ML-r²SCAN gives VMoC (Cmcm) a plasma energy ħω_p (r2SCAN) of 5.29 eV.

ML-r²SCAN predicts that CaRhB4 (Cmmm) has a plasma frequency ω_p of 3.25 eV.